Values estimated by a neural network for real and hypothetical materials (not first-principles results).

Task: estimate the ML-r2SCAN with HSE06 band edges result for Ta2B on CdSe(0001) (remark: this method failed a lab check).
Answer: p-SBH 1.89 eV

Task: estimate the ML-r2SCAN with HSE06 band edges result for the CdTe(001)–Hf2Si interface (remark: this method failed a lab check).
Answer: p-SBH 0.84 eV

Task: estimate the ML-r2SCAN with HSE06 band edges result for the ZnO(0001)–ZrSi2 interface (remark: this method failed a lab check).
Answer: p-SBH 3.34 eV

Q: What does ML-r2SCAN with HSE06 band edges give for the ZnO(10-10)–Be5Au interface (remark: this method failed a lab check)?
A: The p-SBH is 2.83 eV.

Task: estimate the ML-r2SCAN with HSE06 band edges result for VNi2 on Ge(111) (remark: this method failed a lab check).
Answer: p-SBH 0.02 eV

Task: estimate the ML-r2SCAN with HSE06 band edges result for AuAl2 on Si(110), with segregated Ge (remark: this method failed a lab check).
Answer: p-SBH 0.47 eV

Q: What does ML-r2SCAN with HSE06 band edges give for the β-Ga2O3(001)–SrGe interface (remark: this method failed a lab check)?
A: The p-SBH is 4.36 eV.

Task: estimate the ML-r2SCAN with HSE06 band edges result for V2Ga5 on AlGaSb2(110) (remark: this method failed a lab check).
Answer: p-SBH 0.35 eV

Q: What does ML-r2SCAN with HSE06 band edges give for the GaAs(110)–V3Sn interface (remark: this method failed a lab check)?
A: The p-SBH is 0.65 eV.

Task: estimate the ML-r2SCAN with HSE06 band edges result for the β-Ga2O3(100)–NiAs2 interface (remark: this method failed a lab check).
Answer: p-SBH 3.22 eV

Task: estimate the ML-r2SCAN with HSE06 band edges result for Ni2Ga3 on Cd2SeTe(001) (remark: this method failed a lab check).
Answer: p-SBH 1.03 eV

Task: estimate the ML-r2SCAN with HSE06 band edges result for PdCu on InP(001) (remark: this method failed a lab check).
Answer: p-SBH 0.94 eV

Q: What does ML-r2SCAN with HSE06 band edges give for the Ge(110)–Zr interface (remark: this method failed a lab check)?
A: The p-SBH is 0.10 eV.

Task: estimate the ML-r2SCAN with HSE06 band edges result for the AlN(0001)–LuSi interface (remark: this method failed a lab check).
Answer: p-SBH 3.46 eV

Task: estimate the ML-r2SCAN with HSE06 band edges result for the AlGaN2(0001)–Ta3B4 interface (remark: this method failed a lab check).
Answer: p-SBH 2.24 eV

Q: What does ML-r2SCAN with HSE06 band edges give for the 6H-SiC(000-1)–ZrOs2 interface (remark: this method failed a lab check)?
A: The p-SBH is 2.00 eV.